Estimates from a network trained on simulations:

CaMgNiH4 (P213) by ML-r2SCAN → electronic part of the relative permittivity (ε$_{el}$) 6.75
Cu$_{2}$SiSe$_{2}$S (#36) by ML-r2SCAN and r2SCAN+rVV10 → electronic part of the relative permittivity (ε$_{el}$) 9.0
Ra$_{5}$As$_{2}$O$_{2}$ (#123) by ML-r2SCAN → electronic part of the relative permittivity (ε$_{el}$) 7.23
Sr$_{9}$Cu$_{2}$Mg$_{4}$O$_{14}$ (#12) by ML-HSE06 → electronic part of the relative permittivity (ε$_{el}$) 3.46
K$_{12}$Mn$_{6}$V$_{12}$S$_{5}$O$_{28}$ (#2) by ML-HSE06 → electronic part of the relative permittivity (ε$_{el}$) 3.93
NiAsO$_{3}$ (#1) by ML-HSE06 → electronic part of the relative permittivity (ε$_{el}$) 3.83
Na2MnO2 (Immm) by ML-r2SCAN → electronic part of the relative permittivity at the r²SCAN level 3.46
Zn$_{3}$(BO$_{3}$)$_{2}$ (zinc orthoborate) (#58) by ML-PBEsol+U → electronic part of the relative permittivity (ε$_{el}$) 3.66